Estimated by a model fitted to DFT

Crystal; Symmetry; System; Functional; Remark; Result
Ti; -; Ti-site O with an adjacent Ti vacancy, hcp; ML-r2SCAN; -; activation energy for migration 1.23 eV
2H-AlN; -; Co interstitial beside substitutional Ag on the Al sublattice; ML-predicted HSE06; shallow levels aren't counted; ε(+1/0) − E_V 1.5 eV
zircon, ZrSiO4; -; La_Zr-Mg_Si pair; ML-HSE06; shallow levels aren't counted; -1/-3 level, VBM-referenced 2 eV
polar orthorhombic HfO2; -; P_O-O_i pair; estimated HSE06; shallow levels aren't counted; transition level above valence band (+3/+1) 2.89 eV
MgO; Fm-3m; B on Mg's site next to Se on O's site; estimated HSE06; shallow levels aren't counted; E_C − ε(+4/+3) 6.36 eV
BeO; P63mc; As migration by the vacancy mechanism, wurtzite, on O's site, paired with a vacancy of O, charge -1; estimated HSE06; -; diffusion barrier 4.96 eV
2H-MoS2; -; interstitial C next to interstitial Ni; estimated HSE06; -; stabilization energy of the pair in C_i(0) + Ni_i(0) → C_i–Ni_i(0) 0.85 eV
tetragonal SrTiO3; -; Be at a site normally held by Ti and the O monovacancy side by side; surrogate HSE06; -; charge-conserving binding energy for Be_Ti(-2) + v_O(+2) → Be_Ti–v_O(0) 0.57 eV